{"formula": "Mg3(PO4)2", "sg": "P21/c", "xc": "ML-r2SCAN shifted to the HSE06 gap", "α at 589 nm (direct transitions only) [per μm]": 0.0}
{"formula": "AgCl2F12", "sg": "P-1", "xc": "ML-r2SCAN+rVV10", "incompressibility K [GPa]": 14}